Estimates for ideal, clean interfaces

Calculations on cubic Laves phase YPt2(111)/B2 ErMg(110) with ML-predicted r2SCAN+rVV10 yield a W_sep of 3.4 J/m^2.
With ML-predicted r2SCAN+rVV10, we obtain for rhombohedral B6P(10-11)/CaFe2O4-type SrY2O4(101) a W_sep of 1.9 J/m^2.
Calculations on tetragonal Sn(110)/orthorhombic Te2SO7(110) with ML-predicted r2SCAN+rVV10 (remark: this method failed a lab check: work of separation) yield a W_sep of 0.6 J/m^2.
With ML-predicted r2SCAN+rVV10, we obtain for orthorhombic ZrSi(010)/cubic TmAu(100) a W_sep of 2.8 J/m^2.
With ML-predicted r2SCAN+rVV10, we obtain for cubic HfRu(100)/cubic Ir(110) a W_sep of 6 J/m^2.
Calculations on L10 NbIr(110)/cubic TmAu(100) with ML-predicted r2SCAN+rVV10 yield a W_sep of 3.6 J/m^2.
With ML-predicted r2SCAN+rVV10, we obtain for monoclinic Nb2Se(001)/C40 NbGe2(10-10) a W_sep of 1.9 J/m^2.
With ML-predicted r2SCAN+rVV10, we obtain for a Ni(001)/Y2Si2O7(111) stack (remark: this method failed a lab check: a work of adhesion's change between two substrates) a W_sep of 1.2 J/m^2.
Calculations on hexagonal Ti2AlC(0001)/tetragonal MoO2(101) with ML-predicted r2SCAN+rVV10 yield a W_sep of 4.2 J/m^2.
With ML-predicted r2SCAN+rVV10, we obtain for Sb(0001) on Mo2N(101) (anti-anatase structure) (remark: this method has passed no lab check, and failed one on pairs that react) a W_sep of 1.5 J/m^2.
With ML-predicted r2SCAN+rVV10, we obtain for CsCl-type NdZn(100)/cubic SrO(100) (remark: this method failed a lab check: work of separation) a W_sep of 1.6 J/m^2.
Calculations on cubic PtAl(111)/orthorhombic BaZnOS(110) with ML-predicted r2SCAN+rVV10 (remark: this method failed a lab check: work of separation) yield a W_sep of 1.8 J/m^2.
With ML-predicted r2SCAN+rVV10, we obtain for cubic SrPd2(100)/hexagonal Ti2AlC(0001) a W_sep of 3.3 J/m^2.
With ML-predicted r2SCAN+rVV10, we obtain for rock-salt KF(100)/cubic BaZrO3(100) a W_sep of 0.9 J/m^2.
With ML-predicted r2SCAN+rVV10, we obtain for Imm2 Cu2SnTe3(101) on P4/mmm MnPt(110) a W_sep of 1.8 J/m^2.
Calculations on Pnma TiSi(001) on P42/m PdS(101) with ML-predicted r2SCAN+rVV10 (remark: this method failed a lab check: work of separation) yield a W_sep of 2.2 J/m^2.
Calculations on TaN(11-20) (P-6m2)/α-AlAsO4(01-12) with ML-predicted r2SCAN+rVV10 (remark: this method failed a lab check: work of separation) yield a W_sep of 2.5 J/m^2.
Calculations on bcc V(110)/rhombohedral CaCN2(01-12) with ML-predicted r2SCAN+rVV10 (remark: this method failed a lab check: work of separation) yield a W_sep of 1.4 J/m^2.
Calculations on an In(101)/YB-terminated YB2(11−21) stack with ML-predicted r2SCAN+rVV10 (remark: this method has passed no lab check, and failed one on pairs that react) yield a W_sep of 1.5 J/m^2.
With ML-predicted r2SCAN+rVV10, we obtain for tetragonal Pb2ZrTiO6(100) [perovskite (110)]/tetragonal MnF2(100) a W_sep of 1.3 J/m^2.
Calculations on tetragonal Bi2O2Te(101)/rhombohedral RbLuSe2(11-20) with ML-predicted r2SCAN+rVV10 yield a W_sep of 0.8 J/m^2.
Calculations on hexagonal Hf5Al3N(0001)/trigonal Sc2C(0001) with ML-predicted r2SCAN+rVV10 yield a W_sep of 2.8 J/m^2.
Calculations on cubic ZrO2(111)/cubic C(110) with ML-predicted r2SCAN+rVV10 yield a W_sep of 1.5 J/m^2.
Calculations on F-43m LiZnP(110) on Pnnm RuP2(101) with ML-predicted r2SCAN+rVV10 yield a W_sep of 1.5 J/m^2.
With ML-predicted r2SCAN+rVV10, we obtain for Cmc21 Gd3GaO6(110) on Fd-3m Ca2Nb2O7(110) a W_sep of 1.1 J/m^2.
Calculations on rhombohedral InSe(0001)/rhombohedral RbLuSe2(0001) with ML-predicted r2SCAN+rVV10 yield a W_sep of 0.3 J/m^2.
With ML-predicted r2SCAN+rVV10, we obtain for TaN(10-10) (P-6m2)/bcc Li(110) a W_sep of 2.1 J/m^2.
With ML-predicted r2SCAN+rVV10, we obtain for Fm-3m Co2MnGa(100) on Pnma PtGe(001) a W_sep of 3.3 J/m^2.
Calculations on cubic MnS(100)/tetragonal CaHCl(001) with ML-predicted r2SCAN+rVV10 yield a W_sep of 0.6 J/m^2.
Calculations on tetragonal Ta2Si(112)/hexagonal Tb(0001) with ML-predicted r2SCAN+rVV10 yield a W_sep of 3.5 J/m^2.
With ML-predicted r2SCAN+rVV10, we obtain for L12 HfIr3(111)/cubic Cs2GeF6(111) (remark: this method failed a lab check: work of separation) a W_sep of 0.5 J/m^2.
Calculations on tetragonal Ni3P(110)/orthorhombic CaCl2(100) with ML-predicted r2SCAN+rVV10 (remark: this method failed a lab check: work of separation) yield a W_sep of 0.6 J/m^2.